Surrogate-model predictions

crystal; theory; remark; work of separation [J/m²]
Fd-3m LaRh2(110) on Fd-3m LaNi2(100); estimated r²SCAN+rVV10; -; 3
tantalum diarsenide (20-1) [C2/m]/tantalum nitride (100) [Fm-3m] interface; estimated r²SCAN+rVV10; -; 2.1
Y4C5(010) [Pbam]/thallium indium disulfide (0001) [P6_3/mmc] interface; estimated r²SCAN+rVV10; this method failed a lab check: work of separation; 1.5
Pm-3m PrCd(100) on P-6m2 NbN(10-10); estimated r²SCAN+rVV10; -; 2.7
trititanium aluminide (10-10) [P6_3/mmc]/strontium oxide (100) [Fm-3m] interface; estimated r²SCAN+rVV10; this method failed a lab check: work of separation; 1.3
sodium(100) [Im-3m]/niobium(111) [Im-3m] interface; estimated r²SCAN+rVV10; -; 1.3
Fm-3m Pt(100) on P63/mmc NiSb(0001); estimated r²SCAN+rVV10; -; 4.1
cobalt sulfarsenide (010) [Pca2_1]/Ca3Ti2O7(100) [Cmc2_1] interface; estimated r²SCAN+rVV10; -; 0.7
P42/mnm CrO2(101) on I4/mmm TiH2(101); estimated r²SCAN+rVV10; -; 2.7
titanium aluminum carbide 312 (0001) [P6_3/mmc]/dysprosium(0001) [P6_3/mmc] interface; estimated r²SCAN+rVV10; -; 3
rhodium monotelluride (10-10) [P6_3/mmc]/Ta3Al2C(110) [P4_132] interface; estimated r²SCAN+rVV10; -; 2.8
palladium(110) [Fm-3m]/indium phosphide (111)A [F-43m] interface; estimated r²SCAN+rVV10; this method failed a lab check: work of separation; 3